# Values estimated by a neural network

Calculations on In3Ag3SnGe2Se12 (space group I-4) with ML-HSE yield an estimated Eg of 1.60 eV.
Calculations on La0.5Bi0.5Al0.75Sc0.25O3/NaTaO3 on LaAlO3(001) with an ML model of a dielectric-dependent hybrid with spin–orbit coupling (remark: this method failed a lab check) yield an electron barrier from La₀.₅Bi₀.₅Al₀.₇₅Sc₀.₂₅O₃ into NaTaO₃ of -0.32 eV.
Calculations on Pd₂SnMn₃Ti₈ (space group Cm, No. 8) with ML-r²SCAN+rVV10 yield an incompressibility of 121 GPa.
Calculations on the (01-18) surface of MnZn5 (space group R-3c) with ML-r²SCAN yield a workfunction of 4.32 eV.
Calculations on PuNaF₅ (space group C2/c, No. 15) with ML-r²SCAN yield an electron band mass of 16.8 mₑ.
Calculations on MnRb₃F₅ (space group Ibam, No. 72) with ML-r²SCAN yield an incompressibility of 34.7 GPa.
Calculations on I4̄2m Cu₂ZnSiTe₄(001) grown on R3̄m Sb₂Te₂Se(0001) with ML-r²SCAN+rVV10 with HSE06 band edges yield a hole barrier from Cu₂ZnSiTe₄ into Sb₂Te₂Se of 0.30 eV.
Calculations on Se at the O position (Se(O)) in Sb₂S₃O₁₂ (space group P2₁/c, No. 14) with ML-r²SCAN with HSE06 band edges (remark: further charges may be stable) yield a charge-state transition level (+/0) referenced to the VBM of 1.43 eV.
With ML-r²SCAN with HSE06's shift, we obtain for amorphous Zr64Si29B7 oxide (remark: a learned potential made the glass; this method failed a lab check) an estimated Tauc bandgap Eg of 5.35 eV.
Calculations on Cs₂LiH₂P₂O₆Cl (space group P3̄m1, No. 164) with ML-r²SCAN yield an incompressibility of 24.0 GPa.
With ML-r²SCAN, we obtain for the (111) surface of Rh2CuSi3 (space group I4/mmm) a workfunction of 4.78 eV.
With ML-HSE06, on the structure from r²SCAN+U, we obtain for Al₆As₄O₁₅ (space group P1̄, No. 2) an electronic part of the relative permittivity (εel) of 3.05.
With ML-r²SCANh, we obtain for Ag₂VLiSeS₃ (space group Ama2, No. 40) an estimated Eg of 1.58 eV.
Calculations on an amorphous SiO₂/HfO₂ stack with an oxide layer whose cations are 50% calcium and 50% thulium with ML-r²SCAN (remark: a learned potential made the glass; this method failed a lab check; the HfO2 is largely crystalline) yield a threshold voltage shift of -0.597 V.
Calculations on an In₀.₁₈₇₅Ga₀.₈₁₂₅As₀.₆₈₇₅P₀.₃₁₂₅/ZnS₀.₅₆₂₅Te₀.₄₃₇₅ heterostructure, coherently strained to (001)-oriented GaAs with ML-HSE06 with spin–orbit coupling (remark: this method failed a lab check) yield an electron barrier from In₀.₁₈₇₅Ga₀.₈₁₂₅As₀.₆₈₇₅P₀.₃₁₂₅ into ZnS₀.₅₆₂₅Te₀.₄₃₇₅ of 0.44 eV.
Calculations on In₂PtMg (space group I4/mmm, No. 139) with ML-r²SCAN yield an enthalpy of formation of -0.44 eV/atom.
Calculations on the (331) surface of VY7 (space group Fm-3m) with ML-r²SCAN yield a surface energy γ of 1.05 J/m².
With ML-r²SCAN+U, with HSE06's ε∞, we obtain for V₃Al₂CoO₁₂ (space group C2/m, No. 12) a low-frequency dielectric constant of 20.8.
With ML-r²SCAN, we obtain for an IrTi gate on SiO₂ (remark: a learned potential made the glass; this method failed a lab check) an effective work function (EWF) of 3.95 eV.
With ML-r²SCAN+rVV10 with HSE06 band edges, we obtain for P3̄m1 PtSe₂(0001) deposited on Immm Sr₂PdO₃(001) (remark: this method failed a lab check) an n-type barrier height of 1.11 eV.
With ML-HSE, we obtain for Sn on Bi's site in TbBi2O4Br (space group P4/mmm) (remark: further charges may be stable; 4f levels left out) a charge-state transition level (0/−) referenced to the VBM of 1.62 eV.
With ML-r²SCAN, we obtain for Fe₆₅Ti₆Si₁₉B₁₀ glass (at.%) (remark: a learned potential made the glass) a mass per unit volume of 6.60 g/cm^3.
With ML-r²SCAN, we obtain for Cu₃SbMo₈N₅ (space group I4̄2m, No. 121) a Drude plasma energy ħΩ_p of 2.49 eV.
Calculations on Hf₃Si₂ deposited on AlN(101̄0) with ML-r²SCAN with HSE06 band edges (remark: this method failed a lab check) yield an n-type barrier height of 2.39 eV.
With ML-r²SCAN, we obtain for a largely disordered AuTi gate on ZrO₂ (remark: a learned potential made the glass; this method failed a lab check) an effective work function (EWF) of 3.81 eV.
Calculations on VLaF₆ (space group Fm3̄m, No. 225) with ML-r²SCAN+U yield a mh* of 18.7 mₑ.
With ML-r²SCAN with hybrid band edges, we obtain for Si₀.₇Al₀.₃N₁.₂₃ deposited on 4H-SiC (remark: a learned potential made the glass; this method failed a lab check) a conduction band offset (CBO, Si₀.₇Al₀.₃N₁.₂₃ relative to 4H-SiC) of 1.11 eV.
Calculations on Fm3̄m MgO(100) grown on Pnma Sb₂S₃(100) with ML-r²SCAN+rVV10 with HSE06 band edges yield a hole barrier from MgO into Sb₂S₃ of -0.77 eV.
Calculations on a (001)-oriented surface of AgScCaSe₂S (space group Cmcm, No. 63) (from the bulk band edges) with ML-HSE yield an ionization energy of 5.38 eV.
Calculations on La2NC (space group C2/m) with ML-r²SCAN+rVV10 yield an enthalpy of formation of -0.86 eV/atom.
With ML-r²SCAN+rVV10, we obtain for amorphous (Al₂O₃)₀.₂₆₁(GeO₂)₀.₃₉₁(Ga₂O₃)₀.₁₈₈(WO₃)₀.₁₅₉ (remark: a learned potential made the glass) a formation energy per atom of -2.32 eV/atom.
Calculations on an In₀.₂₅Al₀.₆₂₅Ga₀.₁₂₅As/In₀.₁₂₅Al₀.₆₂₅Ga₀.₂₅As₀.₃₇₅Sb₀.₆₂₅ heterostructure, coherently strained to (001)-oriented InP with ML-HSE06 with spin–orbit coupling (remark: this method failed a lab check) yield a hole barrier from In₀.₂₅Al₀.₆₂₅Ga₀.₁₂₅As into In₀.₁₂₅Al₀.₆₂₅Ga₀.₂₅As₀.₃₇₅Sb₀.₆₂₅ of -0.59 eV.